Surrogate-model predictions

Formula, Space group, System, Functional, Result
zinc-blende SiC, -, K on Si's site next to Sc on C's site, ML-estimated HSE06, "binding energy, neutral complex from neutral partners 4.11 eV"
beta-Ga2O3, C2/m, complex of substitutional B on the Ga sublattice and a Cl interstitial, ML-HSE06, binding energy in the neutral charge state 0.95 eV
hexagonal BN, -, Ni_i defect next to a single C atom replacing N, estimated HSE06, energy gain upon C_N(-1) + Ni_i(0) → C_N–Ni_i(-1) 0.79 eV
monoclinic ZrO2, P21/c, S_O substitution paired with a Ni interstitial, surrogate HSE06, binding energy (attraction positive) for S_O(+6) + Ni_i(+2) → S_O–Ni_i(+8) -1.59 eV